Machine-learning estimates for materials that may not exist:

amorphous gallium indium tin oxide (In/(Ga+In+Sn) = 0.23, Sn/(Ga+In+Sn) = 0.08); ML-r2SCAN+rVV10 (remark: a learned potential made the glass); formation energy E_f -1.93 eV atom⁻¹
a-Ge0.88Ga0.12Ox; ML-r2SCAN+rVV10 (remark: a learned potential made the glass); elastic modulus (E) 44.8 GPa
Co2 Ge1 Te5 (space group P2/m); ML-HSE06; predicted E_gap 0.00 eV
Lu9 Mg2 Mo6 Nb3 O33 (space group R3c), (11-20) slab, from the bulk band edges; ML-r²SCAN; ionization potential 4.00 eV